Surrogate-model predictions

ML-r²SCAN+rVV10 predicts that Fm-3m Na2Te (110) with a Fm-3m TiN (100) overlayer (remark: this method failed a lab check: work of separation) has an ideal work of separation of 0.43 J/m^2.
ML-r²SCAN+rVV10 predicts that Pnma NiGe (001) with an I4/mcm Mo2B (101) overlayer has an ideal work of separation of 3.78 J/m^2.
ML-r²SCAN+rVV10 predicts that C2/m MgV2O6 (10-1) with a P63/mmc Zn (10-10) overlayer (remark: this method failed a lab check: work of separation) has an ideal work of separation of 0.65 J/m^2.
ML-r²SCAN+rVV10 predicts that R-3m RbLaO2 (10-14) with a Cmcm Gd3NbO7 (010) overlayer has an ideal work of separation of 1.16 J/m^2.
ML-r²SCAN+rVV10 predicts that C2/c BiVO4 (010) with a Fm-3m ScB12 (100) overlayer (remark: this method failed a lab check: work of separation) has an ideal work of separation of 1.92 J/m^2.
ML-r²SCAN+rVV10 predicts that R-3m MgCN2 (01-12) with a R-3c GaF3 (01-12) overlayer has an ideal work of separation of 0.77 J/m^2.
ML-r²SCAN+rVV10 predicts that Pnma CaH2 (001) with a Pnma Nb2C (100) overlayer (remark: this method failed a lab check: work of separation) has an ideal work of separation of 1.8 J/m^2.
ML-r²SCAN+rVV10 predicts that Fddd TiGe2(010) on P63/mmc Na3P(10-10) (remark: this method failed a lab check: work of separation) has an ideal work of separation of 0.92 J/m^2.
ML-r²SCAN+rVV10 gives P63mc InN (11-20) with an I-4 ZnGa2Te4 (100) overlayer an ideal work of separation of 0.54 J/m^2.
ML-r²SCAN+rVV10 gives Fm-3m RbBr (110) with an I4/mcm Pt3Ge (101) overlayer (remark: this method failed a lab check: work of separation) an ideal work of separation of 0.53 J/m^2.
ML-r²SCAN+rVV10 gives P-6m2 MoC(10-10) on Pnma TiSi(110) an ideal work of separation of 3.59 J/m^2.
ML-r²SCAN+rVV10 gives R-3m Ca2PI (10-14) with a P-3m1 HfS2 (0001) overlayer an ideal work of separation of 0.39 J/m^2.
ML-r²SCAN+rVV10 gives Pt3Sn (111) on top of TiO2 (101) (anatase type) (remark: this method failed a lab check: a work of adhesion's change between two substrates) an ideal work of separation of 0.74 J/m^2.
ML-r²SCAN+rVV10 predicts that Pt (111) on top of X2 oxyorthosilicate-type Y2SiO5 (−111) (remark: this method failed a lab check: a work of adhesion's change between two substrates) has an ideal work of separation of 1.23 J/m^2.
ML-r²SCAN+rVV10 predicts that I-42d CuInTe2(110) on P63/mmc BaNiO3(10-10) has an ideal work of separation of 0.42 J/m^2.
ML-r²SCAN+rVV10 predicts that Cmce Ga (001) with a P6/mmm ScB2 (10-11) overlayer has an ideal work of separation of 2.2 J/m^2.
ML-r²SCAN+rVV10 gives Pm-3m BaZrO3 (100) with a F-43m InP (110) overlayer an ideal work of separation of 0.7 J/m^2.
ML-r²SCAN+rVV10 gives F-43m BN (111)A with a P63/mcm Y5Si3 (0001) overlayer (remark: this method failed a lab check: work of separation) an ideal work of separation of 2.58 J/m^2.
ML-r²SCAN+rVV10 gives P4/mbm Ta3B2 (100) with an Im-3m Fe (110) overlayer an ideal work of separation of 4.99 J/m^2.
ML-r²SCAN+rVV10 predicts that I41/amd Sn (110) with a Fd-3m NdMg2 (111) overlayer has an ideal work of separation of 2.17 J/m^2.
ML-r²SCAN+rVV10 predicts that Fd-3m LaNi2(111) on R-3m CdCl2(0001) (remark: this method failed a lab check: work of separation) has an ideal work of separation of 0.69 J/m^2.
ML-r²SCAN+rVV10 gives P63/mmc Sr (10-11) with a Fm-3m La (111) overlayer an ideal work of separation of 1.1 J/m^2.
ML-r²SCAN+rVV10 predicts that R-3m CuRhO2(10-11) on F-43m GaN(110) has an ideal work of separation of 2.15 J/m^2.
ML-r²SCAN+rVV10 predicts that P-3m1 NiTe2 (0001) with a Pm-3m PrMg (100) overlayer has an ideal work of separation of 2.16 J/m^2.